# Approximate values from a learned model

Si with an amorphous Ti₀.₈Al₀.₂O₁.₉ overlayer | ML-r2SCAN with hybrid band edges (remark: a learned potential made the glass; this method failed a lab check) | electron barrier: 0.17 eV
Mn2Al3Ga (space group R-3m), (02-21) surface | ML-r²SCAN | work function: 4.27 eV
NiTa₇B₉ (space group P4̄) | ML-r²SCAN | mean linear thermal expansion at 300 K: 5.4 ppm/K
Ag(001)–CaMoO₄(112) interface | ML-r2SCAN+rVV10 (remark: this method failed a lab check) | work of separation: 0.58 J/m²
ZnₓMg₁₋ₓSe (x = 0.4375)/MgS (substrate: Ge(110)) | ML-HSE06 + SOC (remark: this method failed a lab check) | electron barrier from the first layer into the second: 0.36 eV
MnC₁₀O₂N₈H₈ (space group P1̄) | ML-r2SCAN+rVV10 | estimated band gap: 1.25 eV
ordered K₂Na₀.₅Li₀.₅AlAs₂ (space group Ibam) | ML-r2SCAN+rVV10 | mean lattice thermal conductivity with one isotope of each element at 300 K by the Boltzmann equation in r2SCAN: 2.01 W/(m K)
TlTm₃Fr₂S₆ (space group C2) | ML-r2SCAN+rVV10 | bulk modulus: 47.6 GPa
Mn (space group P6₃/mmc), dilute-limit Al incorporation | ML-r²SCAN | heat of solution from its element: -0.70 eV
AuPtTe (space group P2₁3), (100) face | an ML model of the study of adsorption in HSE06+D4 (starting from r2SCAN's structures) | adsorption energy of H by HSE06+D4: -0.36 eV
Y₆CSe₅ (space group C2/m) | ML-PBEsol | resistivity at 300 K: 34.2 μΩ cm
CrTi₅Zr₂O₁₇ (space group Pmmn) | ML-r²SCAN | formation energy: -3.13 eV/atom
Fe₂Al₂S₃O₃ (space group R3̄), Sᵢ | ML-r2SCAN+rVV10 with HSE06 band edges (remark: further charges may be stable) | transition level above valence band (+1/0): 0.69 eV
Li12B2P3O4(PO4)3 (space group P21) | ML-r2SCAN+rVV10 | hole mass: 1.60 m_e
Cr₂Er₄S₉O₃ (space group P4₂/mnm), (001) face | ML-r²SCAN | surface energy: 0.54 J/m2
ordered Sr₀.₅Ca₀.₅SnO₃ (space group P4/mmm) | ML-r2SCAN, quasi-harmonic to first order | mean linear thermal expansion at 300 K by r2SCAN: 9.0 10⁻⁶/K
TiCsBO₄ (space group F4̄3m), (331) face | ML-r2SCAN+rVV10 | surface energy: 0.75 J/m2
CsCu2I3 (space group Cmcm) | ML-r2SCAN+rVV10 | electron effective mass: 0.31 m_e
TiCdAsP (space group I2₁2₁2₁) | ML-r²SCAN (remark: without LO-TO splitting) | highest zone-center phonon: 370 cm-1
P4/nmm PbBrF(001)/I4/mmm SnF₄(001) stack | ML-r2SCAN+rVV10 with HSE06 band edges | valence offset (film less substrate): 4.46 eV
In₈As₇N (space group F4̄3m) | ML-r²SCAN | mean linear thermal expansion at 300 K: 5.7 ppm/K
P3̄m1 La₂O₂Se(0001)/Fd3̄m La₂Zr₂O₇(110) stack | ML-r2SCAN+rVV10 with HSE06 band edges | valence offset (film less substrate): 1.99 eV
a-Si₀.₆₇Mg₀.₁₈P₀.₁₅Ox | ML-r2SCAN+rVV10 (remark: a learned potential made the glass) | formation energy: -2.87 eV/atom
MnSeO₄ (space group P2/c) | ML-r2SCAN+U, with HSE06's ε∞ | static dielectric constant: 12.5
AlₓGa₁₋ₓP (x = 0.8125)/In₀.₄₃₇₅Ga₀.₅₆₂₅As₀.₃₁₂₅Sb₀.₆₈₇₅ (substrate: GaP(001)) | ML-HSE06 + SOC (remark: this method failed a lab check) | hole barrier from the first layer into the second: -2.13 eV
ZnTlRbSiSe₄ (space group C2/c), temperature: 300 | ML-r²SCAN | mean lattice thermal conductivity with one isotope of each element at 300 K by the Boltzmann equation in r2SCAN: 0.34 W/(m K)
Pmc2₁ ScAlN₂(110) [wurtzite (10-10)]/Immm RbO(011) stack | ML-r2SCAN+rVV10 with HSE06 band edges | valence offset (film less substrate): -0.46 eV
CoMn₃Ge₂ (space group Cm), (010) face | ML-r²SCAN | work function: 4.45 eV
P63/mmc PtSb(10-10) on Fm-3m BaTe(100) | ML-r2SCAN+rVV10 (remark: this method failed a lab check) | work of separation: 0.49 J/m²
Fe₅AuLa₆ (space group Immm) | ML-r²SCAN | shear modulus: 16.8 GPa
1L-WSe₂ with an amorphous Zr₀.₉Mg₀.₁O₁.₉ overlayer | ML-r2SCAN with hybrid band edges (remark: a learned potential made the glass; this method failed a lab check) | electron barrier: 1.27 eV
amorphous tin indium gallium oxide (In/(Sn+In+Ga) = 0.15, Ga/(Sn+In+Ga) = 0.13) | ML-r2SCAN+rVV10 (remark: a learned potential made the glass) | formation energy: -1.77 eV/atom